{"compound": "AgGa(SO4)2", "space_group": "R-3", "method": "ML-r2SCAN with spin–orbit coupling", "coefficient α of the SOC-induced valence-band spin splitting [eV Å]": 0.0000}
{"compound": "KC3H3O4N2·H2O", "space_group": "Pnnm", "method": "ML-r2SCAN with spin–orbit coupling", "coefficient α of the SOC-induced valence-band spin splitting [eV Å]": 0.0000}
{"compound": "CsBeB3O6", "space_group": "F-43m", "method": "ML-r2SCAN with spin–orbit coupling", "coefficient α of the SOC-induced valence-band spin splitting [eV Å]": 0.0431}
{"compound": "KNa3Au2As2", "space_group": "Pm", "method": "ML-r2SCAN with spin–orbit coupling", "coefficient α of the SOC-induced valence-band spin splitting [eV Å]": 0.1336}
{"compound": "ordered Mg0.5Cd0.5S", "space_group": "I-42d", "method": "ML-r2SCAN with spin–orbit coupling", "coefficient α of the SOC-induced valence-band spin splitting [eV Å]": 0.0644}
{"compound": "Ba21ScAs7I24", "space_group": "Pm-3m", "method": "ML-r2SCAN with spin–orbit coupling", "coefficient α of the SOC-induced valence-band spin splitting [eV Å]": 0.0000}
{"compound": "Fr2MgPH", "space_group": "P21/m", "method": "ML-r2SCAN with spin–orbit coupling", "coefficient α of the SOC-induced valence-band spin splitting [eV Å]": 0.0000}
{"compound": "ordered Cs0.2Rb0.8Cl", "space_group": "Immm", "method": "ML-r2SCAN with spin–orbit coupling", "coefficient α of the SOC-induced valence-band spin splitting [eV Å]": 0.0000}
{"compound": "Sb22H16F2O12", "space_group": "P-1", "method": "ML-r2SCAN with spin–orbit coupling", "coefficient α of the SOC-induced valence-band spin splitting [eV Å]": 0.0000}
{"compound": "Sr2ZnSe2F2", "space_group": "Cm", "method": "ML-r2SCAN with spin–orbit coupling", "coefficient α of the SOC-induced valence-band spin splitting [eV Å]": 0.1084}
{"compound": "RbCdScF6", "space_group": "Imma", "method": "ML-r2SCAN with spin–orbit coupling", "coefficient α of the SOC-induced valence-band spin splitting [eV Å]": 0.0000}
{"compound": "CsMg(NH2)3", "space_group": "C2/c", "method": "ML-r2SCAN with spin–orbit coupling", "coefficient α of the SOC-induced valence-band spin splitting [eV Å]": 0.0000}
{"compound": "Ag2NaBP2", "space_group": "C2/m", "method": "ML-r2SCAN with spin–orbit coupling", "coefficient α of the SOC-induced valence-band spin splitting [eV Å]": 0.0000}
{"compound": "BaScSe3", "space_group": "C2/m", "method": "ML-r2SCAN with spin–orbit coupling", "coefficient α of the SOC-induced valence-band spin splitting [eV Å]": 0.0000}
{"compound": "FeP4H8C6O3", "space_group": "P-1", "method": "ML-r2SCAN with spin–orbit coupling", "coefficient α of the SOC-induced valence-band spin splitting [eV Å]": 0.0000}
{"compound": "SrLuGaSiO6", "space_group": "P2_1", "method": "ML-r2SCAN with spin–orbit coupling", "coefficient α of the SOC-induced valence-band spin splitting [eV Å]": 0.1035}
{"compound": "Tl7Hf6F31", "space_group": "R-3", "method": "ML-r2SCAN with spin–orbit coupling", "coefficient α of the SOC-induced valence-band spin splitting [eV Å]": 0.0000}
{"compound": "Rb2Cd2Nb4O13", "space_group": "C2/c", "method": "ML-r2SCAN with spin–orbit coupling", "coefficient α of the SOC-induced valence-band spin splitting [eV Å]": 0.0000}
{"compound": "SrPtS3", "space_group": "P6_3/mmc", "method": "ML-r2SCAN with spin–orbit coupling", "coefficient α of the SOC-induced valence-band spin splitting [eV Å]": 0.0000}
{"compound": "Cs2LaBiO4", "space_group": "P2/m", "method": "ML-r2SCAN with spin–orbit coupling", "coefficient α of the SOC-induced valence-band spin splitting [eV Å]": 0.0000}
{"compound": "HfS2I2", "space_group": "C2/m", "method": "ML-r2SCAN with spin–orbit coupling", "coefficient α of the SOC-induced valence-band spin splitting [eV Å]": 0.0000}
{"compound": "K2Na2S7", "space_group": "C2/c", "method": "ML-r2SCAN with spin–orbit coupling", "coefficient α of the SOC-induced valence-band spin splitting [eV Å]": 0.0000}
{"compound": "C8H10Br6O2", "space_group": "P2_1/c", "method": "ML-r2SCAN with spin–orbit coupling", "coefficient α of the SOC-induced valence-band spin splitting [eV Å]": 0.0000}
{"compound": "C30H22Br8Cd2N4S12", "space_group": "P-1", "method": "ML-r2SCAN with spin–orbit coupling", "coefficient α of the SOC-induced valence-band spin splitting [eV Å]": 0.0000}